a-SiO2–Sc2O3–Y2O3 (79.5 mol% SiO2, 15.1 mol% Sc2O3, 5.4 mol% Y2O3) by an ML model of a learned potential → density 2.79 g/cm3
Mo2(O2)F6 (P-1, No. 2) by ML-r2SCAN meta-GGA → B_0 20.7 GPa
CaHfN2 (I41/amd, No. 141), neutral missing hafnium atom, Hf-rich by ML-r2SCAN meta-GGA → formation enthalpy 10.35 eV
(111) α-PbO2-type magnesium fluoride surface by ML-r²SCAN+U → ionization potential (IP) 9.17 eV
amorphous Sn67In17Ga16 oxide by ML-r²SCAN+rVV10 (remark: a learned potential made the glass) → Young's modulus 127 GPa
Ca4SnBi2 (I-42d) by ML-r²SCAN+rVV10 → B_0 36.9 GPa
Hf(0001)/ML PtS2 by ML-r²SCAN+rVV10 → rigid work of separation 4.92 J/m2
Ti5Co4Ga (P4/mmm) by ML-r2SCAN meta-GGA → formation energy from the elements -0.41 eV atom⁻¹
Ti2CoIrAs2 (Pm) by ML-r2SCAN meta-GGA → hole mass 1.17 m₀
amorphous Zr38Ni36Ti26 oxide by ML-r²SCAN+rVV10 (remark: a learned potential made the glass) → density 5.13 g/cm3
a-Al2O3–Nb2O5–ZnO (42.9 mol% Al2O3, 25.2 mol% Nb2O5, 31.9 mol% ZnO) by ML-r2SCAN meta-GGA (remark: a learned potential made the glass) → static k value 13.7
BaCO3 (P-62m), (11-21) surface by ML-r2SCAN meta-GGA → surface energy per unit area 0.45 J/m2